compound, symmetry, case, functional, remark, result
PoB₆Mo₄W₂Se₂S₉, R3, -, ML-r2SCAN, -, static dielectric constant κ 11
VNiGe₃(131) surface, Cmcm, -, ML-r2SCAN, -, surface formation energy 1.1 J m-2
Fr₂Ag₂ZrS₄, R3̄m, -, ML-HSE06, -, estimated E_gap 2.0 eV
Ni₃Sb₂O₈(121) surface, I4₁/a, -, ML-r2SCAN+U, -, VBM depth below vacuum 6.4 eV
Nd₂Zn(SO₄)₂(TeO₃)₂, P1̄, -, ML-r2SCAN+U and HSE06, -, static dielectric constant κ 10
Ti₂S₃, P3̄1c, -, ML-rev-vdW-DF2, -, estimated E_gap 0.0 eV
YSbO₃(010) surface, P2₁/c, -, ML-r2SCAN, -, VBM depth below vacuum 5.6 eV
Sr₂SnTi(BO₃)₄, R3̄, -, ML-r2SCAN, -, r2SCAN electronic dielectric constant 3.4
Ca₂Yb₃CrH₁₁(100) surface, P4/ncc, -, ML-r2SCAN, -, surface formation energy 0.9 J m-2
Ca2MnS4, Pnma, "(121) surface, from the bulk band edges", ML-r2SCAN+rVV10, -, VBM depth below vacuum 5.6 eV
Ba5PtSe4, I4/mmm, at 300 K, ML-r2SCAN+rVV10, -, k_L (no isotope scattering) 4 W m⁻¹ K⁻¹
TiTe₂–monolayer WSSe (S side down) interface, -, -, ML-r2SCAN+rVV10 with HSE06 band edges, this method failed a lab check, electron barrier height 1.0 eV
In₀.₃₁₂₅Al₀.₆₂₅Ga₀.₀₆₂₅As/Hg₀.₀₆₂₅Zn₀.₉₃₇₅S₀.₈₁₂₅Te₀.₁₈₇₅ on a (001) GaAs₀.₅P₀.₅ substrate, -, -, ML-HSE06 with spin–orbit coupling, this method failed a lab check, ΔE_c (Hg₀.₀₆₂₅Zn₀.₉₃₇₅S₀.₈₁₂₅Te₀.₁₈₇₅ relative to In₀.₃₁₂₅Al₀.₆₂₅Ga₀.₀₆₂₅As) -0.1 eV
CoSi₂(111)–monolayer MoTe₂ interface, -, -, ML-r2SCAN+rVV10 with HSE06 band edges, this method failed a lab check, electron barrier height 1.1 eV
Hf(0001) bonded to C40-structured TaSi₂(0001), -, -, ML-r2SCAN+rVV10, this method failed a lab check, work of separation (WoS) 4.6 J m-2
La(111) bonded to CrB-structured VB(111), -, -, ML-r2SCAN+rVV10, this method failed a lab check, work of separation (WoS) 3.1 J m-2
Al₂SeS₂, C2/m, -, ML-r2SCAN, -, bulk elastic modulus 32 GPa
interface between amorphous La₀.₇Ta₀.₃O₁.₈ and InGaAs₂, -, -, ML-r2SCAN with hybrid band edges, a learned potential made the glass; this method failed a lab check, electron barrier height 2.9 eV
Sr3Ca2Al6Ga4, Fd-3m, "neutral Al vacancy, Al-rich", ML-r2SCAN, -, formation energy 0.9 eV
amorphous silicon sodium oxynitride (Si₀.₈₈Na₀.₁₂O₁.₁₄₉N₀.₄₄₇), -, -, ML-r2SCAN+rVV10, a learned potential made the glass, density (d) 2.5 g/cm^3
KYGeCl6, P-31c, -, ML-r2SCAN+rVV10, -, estimated E_gap 4.3 eV
YSbTe(102) surface, Pnma, -, ML-r2SCAN+rVV10, -, surface formation energy 0.8 J m-2
Tl₃TcF₇, Cm, -, ML-r2SCAN+rVV10, -, conduction-band effective mass 15 m_0
TaCoGe, F4̄3m, -, ML-r2SCAN, without LO-TO splitting, highest Γ-point phonon frequency 280 cm^-1
CoGa3 on GaP(001), -, -, ML-r2SCAN, -, interfacial energy per unit area (γ_int) 0.9 J m-2
CaCr₅Ni₂SnO₁₄, R3, -, ML-r2SCAN+U, -, shear modulus μ 89 GPa
monoclinic SrSiO₃(101̄) covered by cubic Ir(100), -, -, ML-r2SCAN+rVV10, this method failed a lab check, work of interfacial separation 1.0 J m-2
Ba15HgO4F24, Cm, -, ML-PBE0, -, E_form -3.6 eV per atom
C₂I₄LiO₅As, P2₁/c, -, ML-r2SCAN+rVV10, -, estimated E_gap 2.1 eV
La₀.₅Y₀.₅Al₀.₂₅Sc₀.₇₅O₃/BiScO₃ on a (001) PbZr₀.₅Hf₀.₅O₃ substrate, -, -, an ML model of a dielectric-dependent hybrid with spin–orbit coupling, this method failed a lab check, ΔE_v (La₀.₅Y₀.₅Al₀.₂₅Sc₀.₇₅O₃ relative to BiScO₃) -0.8 eV
MgSc₆CrN₈(101) surface, Pbam, -, ML-r2SCAN, -, work function Φ 3.3 eV
GdAgO₂, P6₃/mmc, -, "ML-r2SCAN, quasi-harmonic to first order", -, r2SCAN-calculated average linear thermal expansivity at T = 300 K 3 ppm/°C